Si$_{40}$Se$_{60}$ glass (at.%)
functional: ML-r²SCAN+rVV10
remark: a learned potential made the glass
formation energy: -0.34 eV per atom

Ge$_{28}$Si$_{33}$Te$_{39}$ glass
functional: ML-r²SCAN+rVV10
remark: a learned potential made the glass
formation energy: 0.11 eV per atom